Estimates for ideal, clean interfaces

Formula  Functional  Work of separation [J/m²]
film of cubic ErMg (110) on tetragonal WB (001)  ML-estimated r2SCAN+rVV10  3.47
film of hexagonal BaAg5 (0001) on cubic RuAl (111)  ML-estimated r2SCAN+rVV10  2.53
film of monoclinic Nb2O5 (100) on orthorhombic SnWO4 (010)  ML-estimated r2SCAN+rVV10  0.74
film of cubic PbS (111) on HfO2 (001) (Pbca)  ML-estimated r2SCAN+rVV10  0.51